ordered Cs0.5Li0.5F (C2/c) | ML-r2SCAN shifted to the HSE06 gap + SOC | ideal solar cell efficiency η (thickness L = 0.5 μm, direct absorption) 0.0 %
Zn3Ru8Te19 (Pmn21) | ML-r2SCAN shifted to the HSE06 gap + SOC | ideal solar cell efficiency η (thickness L = 0.5 μm, direct absorption) 16.9 %